Estimates, from a fitted model

# ML-estimated electrical resistivity [μΩ cm]
vanadium lutetium phosphide V6LuP6 = 130
cerium zinc nitride Ce2Zn17N3 = 49
rhenium carbide ReC = 27
calcium tin phosphide Ca3Sn13P4 = 60
CeSi9.1Ni3.9 = 55
zirconium nickel germanide ZrNiGe = 240
MgZrAs = 100
Zr4PC3 = 52
Ta3HfN = 46
AlPtSn = 15
B2Cu3Sc = 26
lanthanum magnesium silicide LaMg0.33Si1.67 = 77
P63/mmc Hf2PbN = 52
strontium iridium silicide SrIr2Si2 = 30
titanium magnesium nitride Ti0.73Mg0.27N = 53
barium neodymium aluminum silicide BaNdAl4Si2 (R-3m, No. 166) = 51
I4/mmm PrAl2C2 = 36
PrB2Fe2C = 90
Ti0.8Sm0.2 intermetallic = 120
cobalt dysprosium phosphide Co2DyP2 = 41
zirconium rhodium phosphide ZrRhP = 240
Ca3P4Ir4 = 170
HfScTaNbC4 = 51
Ni5GeB2 = 47